Approximate values from a learned model (not calculations)

ML-r2SCAN meta-GGA run on cubic magnesium cadmium telluride (Mg3CdTe4) (#215), (1 0 0) slab finished: surface energy γ = 0.5 J m⁻²
ML-r2SCAN+U run on triclinic francium silver gold oxide (Fr5AgAu6O12) (#1) finished: formation enthalpy = -0.8 eV/atom
ML-HSE06 + spin-orbit coupling run on Ga0.8125Al0.1875P/GaP0.4375As0.5625, strained to GaAs (110) (remark: this method failed a lab check) finished: conduction-band offset (second layer minus the first layer) = 0.0 eV
ML-r2SCAN meta-GGA run on monoclinic Mg3Ir3OsRhO14 (#10) (remark: without LO-TO splitting) finished: highest-frequency Γ mode without LO–TO splitting = 753 1/cm